Estimates from a network trained on simulations (not first-principles results):

ML-DFT (r2SCAN) run on YbRh2 in Fd-3m finished: single-crystal elastic constant C12 = 127 GPa
ML-r²SCAN+U run on CsLi2Mn3(As2O7)2Cl in P2/c finished: single-crystal elastic constant C12 = 37 GPa
ML-DFT (r2SCAN) run on CaCr(PO4)2 in C2/m, monoclinic finished: single-crystal elastic constant C12 = 50 GPa
ML-DFT (r2SCAN) run on Y4Ge3Zn in Pmm2 finished: single-crystal elastic constant C12 = 63 GPa